Surrogate-model predictions for possibly hypothetical materials (not simulated directly)

We ran ML-r2SCAN on CoAlC [Pc, #7] and found that its volume is 10.5 Å³/atom. When IrPdK2F8 [P-1, #2] is calculated with ML-r²SCAN shifted to the HSE06 gap, the refractive index at 589 nm is 1.67. When Mg4Pd5Zn [P4/mmm] is calculated with ML-r2SCAN, the bulk over shear modulus is 2.88. We ran ML-r²SCAN+rVV10 with HSE06 band edges on orthorhombic Rh2O3 (100) on a tetragonal CaMoO4 (001) substrate and found that its conduction offset (film less substrate) is 0.27 eV.